Estimated by a model fitted to DFT

estimated r2SCAN+rVV10 predicts that I-4 Ni3P(110) on P63/mcm Y5Ge3(10-10) has a separation work of 2.87 J/m^2. estimated r2SCAN+rVV10 gives Lu (101̄0) deposited on Sr₃P₂O₈ (011̄5) (remark: this method failed a lab check: work of separation) a separation work of 1.45 J/m^2. estimated r2SCAN+rVV10 gives La₂O₂Te (102) deposited on CaZn₂P₂ (101̄1) a separation work of 0.68 J/m^2. estimated r2SCAN+rVV10 gives FeB-structured TiSi (001) with a Re (0001) overlayer (remark: this method has passed no lab check, and failed one on pairs that react) an ideal work of separation (W_sep) of 4.22 J/m^2. estimated r2SCAN+rVV10 gives C2/c SnNb2O6(100) on R-3 MnTiO3(01-12) a separation work of 0.7 J/m^2. estimated r2SCAN+rVV10 predicts that ZrCl₂ (0001) deposited on NaBr (100) has a separation work of 0.17 J/m^2. estimated r2SCAN+rVV10 gives PtAs₂ (100) deposited on LaAsTe (101) a separation work of 0.85 J/m^2. estimated r2SCAN+rVV10 gives Ni₃Sn₄ (001) deposited on Rb₂HgO₂ (001) (remark: this method failed a lab check: work of separation) a separation work of 0.3 J/m^2. estimated r2SCAN+rVV10 gives TiGa₃ (001) deposited on Zr₃Si (100) a separation work of 3.27 J/m^2. estimated r2SCAN+rVV10 predicts that Nb (110) deposited on Ag₂ZnSnS₄ (001) (remark: this method failed a lab check: work of separation) has a separation work of 2.8 J/m^2. estimated r2SCAN+rVV10 predicts that Ti₄O₅ (100) deposited on PdTe (101̄1) has a separation work of 2.18 J/m^2. estimated r2SCAN+rVV10 gives Im-3m Ta(110) on Cmcm TaB(111) a separation work of 5.23 J/m^2.